Machine-learning estimates, not calculations

cobalt aluminide (100) covered by Hf3Ge2 (111) was studied in surrogate r2SCAN+rVV10, where its ideal work of separation (W_sep) equals 5.07 J m-2.
P63/mmc Zr(10-10) on P63/mmc CrSb(0001) was studied in surrogate r2SCAN+rVV10, where its ideal work of separation (W_sep) equals 3 J m-2.